Rough figures, taken from calculations and perturbed at random

crystal & symmetry & case & functional & remark & result \\
\hline
A-type La$_2$O$_3$ & - & Hf-for-La substitution paired with an interstitial H atom & approximate HSE & a level of Hf_La–H_i(-1) may be missing & (0/-) acceptor level above the valence band 4.67 eV \\
low quartz (SiO$_2$) & - & O monovacancy paired with an interstitial H atom & approximate HSE & - & binding energy E$_b$ ((V$_\text{O}$–H$_\text{i}$)[-] formed from V$_\text{O}$[0] + H$_\text{i}$[-], energy cost of separating the pair) 0.53 eV \\
monoclinic ZrO$_2$ & - & Ca-for-Zr substitution paired with a Si-for-Zr substitution & approximate HSE & some electrons of Ca_Zr–Si_Zr(-3) may be the host's own & (2-/3-) triple acceptor level above the valence band 5.5 eV \\
alpha-Al$_2$O$_3$ & R-3c, no. 167 & C-for-O substitution paired with a C-for-O substitution & approximate HSE & a level of C_O–C_O may be missing & (0/-) acceptor level below the conduction band 3.16 eV \\
BAs & F-43m, no. 216 & diffusion of interstitial O, zinc-blende, neutral charge state & approximate HSE & - & ΔE$_m$ for 3D migration 2.3 eV \\
SnO$_2$ & P4$_2$/mnm, no. 136 & V$_\text{O}$-mediated C$_\text{O}$ diffusion, rutile, neutral charge state, unpaired electrons: 2 & approximate r²SCAN & At the lowest form or the saddle a carrier is only weakly bound, and spreads over much of the supercell & migration energy (E$_m$) parallel to [0 0 1] 1.87 eV \\
sinoite (Si$_2$N$_2$O) & - & C-for-N substitution paired with N on the O site & approximate HSE & - & (+/0) donor level above the valence band 0.87 eV \\
monoclinic HfO2 & P21/c & Ca on Hf's site next to interstitial Li & approximate HSE & at or just beyond a band edge in HSE06 & (-/2-) double acceptor level above the valence band 5.41 eV \\
InP & F-43m & N migration by the vacancy mechanism, zinc-blende, on P's site, paired with a vacancy of P, charge +1 & approximate HSE & - & ΔE$_m$ for 3D migration 2.43 eV \\
alpha-GaN & - & Fe-for-Ga substitution paired with a S-for-N substitution & approximate HSE & - & (+/0) donor level above the valence band 1.59 eV \\
ordered Hf$_{0.5}$Zr$_{0.5}$O$_2$ & Pc, no. 7 & Ti-for-Hf substitution paired with an interstitial H atom, compositionally ordered alloy & approximate HSE & - & (2+/+) double donor level above the valence band 0.63 eV \\
AlAs & F-43m, no. 216 & diffusion of interstitial Cr, zinc-blende, 1+ charge state, unpaired electrons: 5 & approximate HSE & - & ΔE$_m$ for 3D migration 0.45 eV \\
ZnGaInO$_4$ & P2/m, no. 10 & Ga on the Zn site paired with a Si-for-Ga substitution, compositionally ordered alloy & approximate HSE & - & binding energy E$_b$ (E$_F$ at the CBM, energy cost of separating the pair) -0.22 eV \\
diamond-cubic Ge & - & monovacancy & approximate HSE & - & (3-/4-) transition level above the valence band 0.34 eV \\
diamond cubic Si & Fd-3m & P on Si's site next to interstitial C & approximate HSE & - & (0/-) acceptor level below the conduction band -0.09 eV \\
TiSrO$_3$ & I4/mcm, no. 140 & diffusion of interstitial Cl, tetragonal, 1- charge state & approximate r²SCAN & - & ΔE$_m$ for 3D migration 1.52 eV \\
ordered In$_{0.5}$Ga$_{0.5}$As & P-4m2, no. 115 & diffusion of interstitial vanadium, ordered zinc-blende, 2+ charge state, unpaired electrons: 3 & approximate r²SCAN & - & migration barrier within the (0 0 1) plane 1.3 eV \\
ZrN & Fm-3m, no. 225 & diffusion of interstitial He, rock-salt & approximate r²SCAN & - & ΔE$_m$ for 3D migration 0.76 eV \\
monoclinic Ga$_2$O$_3$ & - & O monovacancy paired with an interstitial H atom & approximate HSE & - & binding energy E$_b$ (E$_F$ at midgap, energy cost of separating the pair) -0.02 eV \\
YF3 & Pnma & K migration by the interstitial mechanism, orthorhombic, charge +1 & approximate r²SCAN & - & migration energy (E$_m$) parallel to [0 1 0] 0.21 eV \\
h-BN & P6$_3$/mmc, no. 194 & N on the B site paired with an interstitial H atom & approximate HSE & at or just beyond a band edge in HSE06 & (2+/+) double donor level above the valence band 0.31 eV \\
Pt & Fm-3m, no. 225 & V$_\text{Pt}$-mediated Zr$_\text{Pt}$ diffusion, fcc & approximate r²SCAN & - & ΔE$_m$ for 3D migration 1.87 eV \\
MgO & Fm-3m, no. 225 & diffusion of interstitial Br, rock-salt, 1+ charge state & approximate HSE & The lowest form's or the saddle's largest moves, in the smaller cell and then in HSE06, add up to over 0.8 Å, so HSE06's value is less sure & ΔE$_m$ for 3D migration 2.32 eV \\
wurtzite ZnO & - & Si-for-Zn substitution paired with a Sn-for-Zn substitution & approximate HSE & Si_Zn–Sn_Zn(+4) may not be converged & binding energy E$_b$ (E$_F$ at midgap, energy cost of separating the pair) -1.93 eV \\
w-AlN & - & B-for-Al substitution paired with a Sc-for-Al substitution & approximate HSE & - & binding energy E$_b$ ((B$_\text{Al}$–Sc$_\text{Al}$)[0] formed from B$_\text{Al}$[0] + Sc$_\text{Al}$[0], energy cost of separating the pair) 0.3 eV \\
cubic Sc$_2$O$_3$ & Ia-3, no. 206 & F-for-O substitution paired with an interstitial H atom & approximate HSE & - & binding energy E$_b$ (neutral defects, energy cost of separating the pair) 3.58 eV \\
cubic In$_2$O$_3$ & - & O monovacancy paired with an interstitial H atom & approximate HSE & the atom fills the vacancy & (3+/+) transition level above the valence band 1.9 eV \\
rhombohedral AlLaO$_3$ & - & Si-for-Al substitution paired with an interstitial H atom & approximate HSE & - & binding energy E$_b$ ((Si$_\text{Al}$–H$_\text{i}$)[0] formed from Si$_\text{Al}$[+] + H$_\text{i}$[-], energy cost of separating the pair) 0 eV \\
cubic diamond (C) & - & substitutional Al dopant paired with a substitutional As dopant & approximate HSE & - & binding energy E$_b$ (neutral defects, energy cost of separating the pair) 3.6 eV \\
Si$_3$N$_4$ & P6$_3$/m, no. 176 & diffusion of interstitial Fe, β-phase, neutral charge state, unpaired electrons: 2 & approximate r²SCAN & - & migration energy (E$_m$) parallel to [0 0 1] 0.37 eV \\
alpha-quartz GeO$_2$ & - & Al-for-Ge substitution paired with a P-for-Ge substitution & approximate HSE & - & binding energy E$_b$ ((Al$_\text{Ge}$–P$_\text{Ge}$)[0] formed from Al$_\text{Ge}$[-] + P$_\text{Ge}$[+], energy cost of separating the pair) 0.89 eV \\
wurtzite BeO & - & F-for-O substitution paired with an O monovacancy & approximate HSE & F_O–v_O(-2) has rearranged away from the named sites & binding energy E$_b$ ((F$_\text{O}$–V$_\text{O}$)[2-] formed from F$_\text{O}$[-] + V$_\text{O}$[-], energy cost of separating the pair) 1.29 eV \\